Estimates from a network trained on simulations:

ML-r2SCAN+rVV10 predicts that amorphous In58Mg32Co10 oxide (remark: a learned potential made the glass) has a density of 5.80 g/cm³.
ML-HSE06 with spin–orbit coupling predicts that In0.25Ga0.75As0.375P0.625/Al0.125Ga0.875P on GaAs(001) (remark: this method failed a lab check) has a hole barrier from the first layer into the second of 0.11 eV.
ML-DFT (r2SCAN) predicts that Sc10Te3Zr3 (space group No. 189) has a shear modulus of 42.4 GPa.
ML-DFT (r2SCAN) predicts that amorphous Ge0.41Mg0.31Sc0.14La0.14O1.55 (remark: a learned potential made the glass) has a formation energy of -2.78 eV/atom.
ML-DFT (r2SCAN) predicts that amorphous Nb0.57Si0.21Te0.12Ba0.1O2.185 (remark: a learned potential made the glass) has a static dielectric constant of 16.6.
ML-r2SCAN+rVV10 gives bilayer Sr2FeO3I (remark: this method failed a lab check) a work of separation of 0.295 J/m².
ML-DFT (r2SCAN) gives the (10-11) surface plane of FOTm (space group No. 166) (from the bulk band edges) (remark: 4f levels left out) an ionization energy of 7.62 eV.
ML-r2SCAN+U predicts that CoGeNiO4 (space group No. 1) has a bulk modulus of 175 GPa.
ML-HSE06 with spin–orbit coupling predicts that the interface of InGaP (In fraction 0.75) with Cd0.3125Mg0.6875S0.875Te0.125 (substrate: In0.375Al0.625As(001)) (remark: this method failed a lab check) has an electron barrier from the first layer into the second of 0.38 eV.
ML-r2SCAN+rVV10 gives a dilute Al solute in P (space group Cmce) a heat of solution from its element of 0.40 eV.
an ML model of a learned potential predicts that amorphous Sb19Ge15Si18Se48 has a density of 4.18 g/cm³.
ML-r2SCAN+rVV10 with HSE06 band edges gives the Ni(001)/SiC(10−10) (4H structure) interface an electron barrier of 1.78 eV.
ML-r2SCAN, quasi-harmonic to first order predicts that FeNiY (space group No. 74) has a mean linear thermal expansion at 300 K by r2SCAN of 12.9 10⁻⁶/K.
ML-TASK predicts that ordered CdSn0.5Si0.5P2 (space group No. 14) has an estimated band gap of 1.92 eV.
ML-r2SCAN and r2SCAN+rVV10 predicts that Ca6Cd4TeAs4Se4 (space group P6222) has an electronic permittivity of 8.4.
ML-HSE06 with spin–orbit coupling gives the interface of Ge with SiGe (Ge fraction 0.15625) (substrate: In0.3125Ga0.6875As(001)) (remark: this method failed a lab check) a hole barrier from the first layer into the second of 0.43 eV.
ML-hybrid DFT (HSE06) predicts that Ir2Sb2ScV (space group No. 31) has an estimated band gap of 1.06 eV.
ML-r2SCAN+U gives CoF4Li2 (space group No. 12) (remark: without LO-TO splitting) a top optical phonon of 541 cm-1.
ML-r2SCAN+rVV10 predicts that the (010) surface plane of NiO2Pd (space group No. 9) has an ionization energy of 5.17 eV.
ML-r2SCAN+U gives BeFeSiO4 (space group P21) a shear modulus of 60 GPa.
ML-DFT (r2SCAN) predicts that (Nd,Zr)O_x-inserted amorphous SiO2/HfO2 (inserted cations: 50% Nd, 50% Zr) (remark: a learned potential made the glass; this method failed a lab check; the HfO2 is largely crystalline) has a threshold shift of -0.350 V.
ML-r2SCAN+rVV10 gives amorphous Sb32Se39S12Te17 (remark: a learned potential made the glass) a formation energy of -0.11 eV/atom.
ML-hybrid DFT (HSE06) predicts that As2HfMg (space group No. 122) has an energy of formation of -0.67 eV/atom.
ML-DFT (r2SCAN) predicts that AlGa2Sn2Zn4Zr15 (space group No. 12) has an estimated band gap of 0.00 eV.